Surrogate-model predictions

{"compound": "theta-Al2O3", "space_group": "C2/m", "system": "Be_Al substitutional defect next to Y occupying one Al site", "method": "ML-HSE06", "remark": "shallow levels aren't counted", "transition level below conduction band (0/-1) [eV]": 5.34}
{"compound": "C", "space_group": "Fd-3m", "system": "first-neighbour pair formed by Sc on the C sublattice and Be occupying one C site", "method": "ML-predicted HSE06", "remark": "shallow levels aren't counted", "+1/0 level below the conduction band minimum [eV]": 4.55}
{"compound": "MgO", "space_group": "Fm-3m", "system": "complex of a beryllium atom at an interstitial site and interstitial cobalt", "method": "ML-HSE06", "remark": "shallow levels aren't counted", "E_C − ε(0/-1) [eV]": 0.44}
{"compound": "bulk hexagonal BN", "system": "C substituting for B next to Mg substituting for B", "method": "ML-predicted HSE06", "remark": "shallow levels aren't counted", "0/-1 thermodynamic level below the CBM [eV]": 0.63}
{"compound": "diamond cubic Si", "space_group": "Fd-3m", "system": "Ag replacing a Si atom next to a Mn atom at an interstitial site", "method": "ML-predicted HSE06", "remark": "shallow levels aren't counted", "energy of the +1/0 transition below the conduction band bottom [eV]": 0.81}
{"compound": "bulk 2H-MoS2", "system": "interstitial F with substitutional P on the S site as its nearest neighbour", "method": "ML-HSE06", "remark": "shallow levels aren't counted", "CBM-referenced depth of ε(-1/-2) [eV]": 1.01}
{"compound": "rutile (TiO2)", "system": "Si on O's site next to Sr on Ti's site", "method": "ML-HSE06", "remark": "shallow levels aren't counted", "+4/+2 thermodynamic level below the CBM [eV]": 1.27}
{"compound": "zinc-blende Si0.5Ge0.5", "system": "vanadium interstitial defect paired with an As dopant on a Si site, an ordered alloy", "method": "ML-predicted DFT-HSE06", "remark": "shallow levels aren't counted", "(+1/+2) defect level below the bottom of the conduction band [eV]": 0.59}
{"compound": "monoclinic ZrO2", "system": "C on O's site next to Fe on Zr's site", "method": "ML-HSE06", "remark": "shallow levels aren't counted", "charge transition level (+5/+4) below the conduction band minimum [eV]": 3.37}
{"compound": "wurtzite AlN", "system": "one Be atom in place of a host Al atom next to the As_N substitutional defect", "method": "ML-HSE06", "remark": "shallow levels aren't counted", "E_C − ε(+4/+3) [eV]": 5.35}
{"compound": "rhombohedral LaAlO3", "space_group": "R-3c", "system": "Ca occupying one La site as a nearest neighbour of a single P atom replacing La", "method": "ML-HSE06", "remark": "shallow levels aren't counted", "charge transition level (-1/-3) below the conduction band minimum [eV]": 1.09}
{"compound": "wurtzite GaN", "space_group": "P63mc", "system": "nearest-neighbour pair of a single C atom replacing Ga and substitutional Y on the Ga site", "method": "estimated HSE06", "remark": "shallow levels aren't counted", "transition level below conduction band (+2/+1) [eV]": 2.85}